# ML estimates for real and hypothetical materials

According to ML-r2SCAN+U, NaFeSi₂Te₆ in C2/c has a mean vibrational frequency of 145 cm⁻¹.

At the ML-r²SCAN level, Sm₂CuIrO₆ in P2₁/c shows a mean vibrational frequency of 311 cm⁻¹.